These calculated values have been blurred a little, so none is exact.

Estimated association energy (O_N⁻ + O_N⁻ → (O_N–O_N)²⁻, energy released on pairing) for O on N's site next to O on N's site in beta-Si3N4 (P63/m) (remark: the host may rearrange around O_N–O_N(-2); the host may rearrange around O_N(-1)) (approximate HSE06): about 0.94 eV.
Note that the approximate r2SCAN association energy (F_C⁻ + P_C⁺ → (F_C–P_C)⁰, energy released on pairing) for F on C's site next to P on C's site in 4H-SiC (P63mc) is 1.4 eV.
The approximate HSE06 result for the association energy (Fermi energy at mid-gap, energy released on pairing) of Mg on Ti's site next to a vacancy of Sr in tetragonal SrTiO3 (I4/mcm) (remark: sensitive to the host's soft mode; the perfect host can distort, which the reference lacks; Mg_Ti–v_Sr(-4) may not be converged) is about 0.2 eV.
Next is Ta on Hf's site next to interstitial N in monoclinic HfO2 (P21/c) (remark: Ta_Hf–N_i can rearrange into a lower defect; N_i(-3) can rearrange into a lower defect; the host may rearrange around N_i(-3); N_i can rearrange into a lower defect), where approximate HSE06 puts the association energy (Ta_Hf⁻ + Nᵢ³⁻ → (Ta_Hf–Nᵢ)⁴⁻, energy released on pairing) at about -0.09 eV.
The approximate r2SCAN value of the association energy (Li_Al²⁻ + Li_Al²⁻ → (Li_Al–Li_Al)⁴⁻, energy released on pairing) for lithium substituting for aluminum next to lithium substituting for aluminum (LiAl–LiAl) in w-aluminum nitride (remark: Li_Al–Li_Al(-4) may not be converged; Li_Al–Li_Al can rearrange into a lower defect) is -2.13 eV.
